Neural-network predictions for known or invented materials

Task: estimate the ML-r²SCAN result for Cu3Ge2Si3P6 (space group I-43m).
Answer: bulk modulus B 93 GPa

Task: estimate the ML-r²SCAN result for TiIn2Sn (space group P-62m).
Answer: bulk modulus B 70 GPa

Task: estimate the ML-r²SCAN result for TmAuGa2 (space group Cmcm).
Answer: shear modulus G 49 GPa

Q: What does ML-r²SCAN give for MnCoPtSe4 (space group Cm) (remark: without LO-TO splitting)?
A: The maximum zone-center phonon frequency (no LO-TO splitting) is 252 cm⁻¹.

Q: What does ML-r²SCAN give for a neutral O vacancy in Ga3Cu9Sn2Te6O (space group F-43m) (O-rich)?
A: The E_f is 2.85 eV.

Task: estimate the ML-r²SCAN result for the interface between crystalline Ti3ScN4 and amorphous ZrO2 (remark: a learned potential made the glass; this method failed a lab check).
Answer: effective gate work function φm,eff 3.63 eV

Q: What does ML-r²SCAN give for the (001) surface of Ni6N5 (space group P1)?
A: The E_surf is 0.99 J/m².

Q: What does ML-r²SCAN+rVV10 give for CaGe(PO4)2 (space group P2_1/c)?
A: The electron effective mass is 0.63 m₀.

Task: estimate the ML-HSE06 result for Sr15PaN8O8 (space group P1).
Answer: predicted bandgap energy 0.95 eV

Task: estimate the ML-r²SCAN result for amorphous SiO2/HfO2 with an oxide layer of 50% Dy and 50% Li (remark: a learned potential made the glass; this method failed a lab check; the HfO2 is largely crystalline).
Answer: shift in threshold voltage -0.677 V

Task: estimate the ML-r²SCAN result for Nd2V3Si4 (space group P4_12_12) (remark: 4f levels left out).
Answer: predicted bandgap energy 0.00 eV

Q: What does ML-HSE06 give for Ga–Sb–Se–S glass (17 at.% Ga, 11 at.% Sb, 19 at.% Se and 53 at.% S) (remark: a learned potential made the glass)?
A: The predicted band gap (tail states excluded) is 1.84 eV.

Q: What does an ML model of a dielectric-dependent hybrid+SOC give for β-Al1.5In0.25Ga0.25O3/β-Al1.25In0.5Ga0.25O3 on β-Al1.25Ga0.75O3(001) (remark: this method failed a lab check)?
A: The electron barrier from β-Al1.5In0.25Ga0.25O3 into β-Al1.25In0.5Ga0.25O3 is -0.53 eV.

Task: estimate the ML-r²SCAN+rVV10 result for the (20-23) surface plane of SrHgSn (space group P6_3mc).
Answer: E_surf 0.83 J/m²

Q: What does ML-r²SCAN give for a film of TaRu on InP (110)?
A: The interface energy is 0.32 J/m².

Task: estimate the ML-r²SCAN result for Ti-Ba-O-N glass (cation ratio Ti:Ba = 81:19, N/(N+O) = 0.64) (remark: a learned potential made the glass).
Answer: zero-frequency dielectric constant 28.1

Q: What does ML-r²SCAN+U and HSE06 give for Li5VO4F (space group Pc)?
A: The high-frequency dielectric constant is 2.94.

Q: What does ML-r²SCAN give for an isolated Co solute atom in palladium?
A: The ΔH_sol (elemental solute reference) is -0.13 eV.

Q: What does ML-r²SCAN give for GeZr2As2 (space group P4/mbm)?
A: The E_f is -0.86 eV atom⁻¹.

Task: estimate the ML-r²SCAN+U result for Co3BaO4 (space group R-3m).
Answer: predicted bandgap energy 1.96 eV

Task: estimate the ML-r²SCAN+rVV10 result for C7H12O10PbS (space group P-1).
Answer: electron effective mass 5.2 m₀

Q: What does ML-r²SCAN+rVV10 with HSE06 band edges give for Rh(001) on BeAl2O4(101) (olivine structure)?
A: The ΦBn is 4.92 eV.

Q: What does ML-r²SCAN give for Ba2CdOsO6 (space group Fm-3m)?
A: The shear modulus G is 51 GPa.

Q: What does ML-r²SCAN+rVV10 give for a film of LaGa2 (10-11) [P6/mmm] on CdTe (111)B [F-43m] (remark: this method failed a lab check)?
A: The interfacial work of separation is 1.31 J/m².